ML-r2SCAN with HSE06's shift gives non-crystalline Al6As5Te64S25 (at.%) (remark: a learned potential made the glass; this method failed a lab check) an estimated optical gap E_opt from Tauc extrapolation of 0.61 eV.

ML-HSE06 gives Nd2PdO4 (space group I4/mmm) (remark: 4f levels left out) an estimated band gap of 0.36 eV.